Properties predicted by machine learning for materials that may not exist.

Calculations on glassy 26.6Ga2O3·36.7MgO·25.3ZrO2·11.4SiO2 with ML-r²SCAN with HSE06's shift (remark: a learned potential made the glass; this method failed a lab check) yield a predicted E_Tauc of 4.7 eV.
Calculations on glassy 70ZnO·15SiO2·15WO3 with ML-r²SCAN with HSE06's shift (remark: a learned potential made the glass; this method failed a lab check) yield a predicted E_Tauc of 3.8 eV.